* rhombohedral CaIn10O16 (No. 160): ML-r2SCANh electronic permittivity 3.93
* tetragonal Na2ZnSiTe4 (No. 82): ML-r2SCAN meta-GGA electronic permittivity by r2SCAN 5.83
* monoclinic Sr2Si3O8 (No. 12): ML-HSE06 hybrid DFT electronic permittivity 2.90
* monoclinic K2CaHfSe4 (No. 10): ML-r2SCAN meta-GGA electronic permittivity by r2SCAN 5.52
* monoclinic InCo2H3S2O10 (No. 12): ML-HSE06 hybrid DFT electronic permittivity 2.91
* monoclinic sodium tetratitanate (Na2Ti4O9) (No. 12): ML-HSE06 hybrid DFT electronic permittivity 3.85
* orthorhombic Cs2(NO2)Br (No. 61): ML-r2SCAN meta-GGA electronic permittivity by r2SCAN 2.42
* BaMnF4 (Cmc21): ML-PBEsol+U electronic permittivity 2.52
* orthorhombic Ca2TiO4 (No. 55): ML-r2SCAN meta-GGA electronic permittivity by r2SCAN 4.30
* monoclinic scandium digermanate (Sc2Ge2O7) (No. 12): ML-r2SCAN meta-GGA electronic permittivity 3.57
* rhombohedral K4VBr6 (No. 167): ML-HSE06 hybrid DFT electronic permittivity 2.77
* hexagonal WMo3Se8 (No. 187): ML-r2SCAN and r2SCAN+rVV10 electronic permittivity 12.6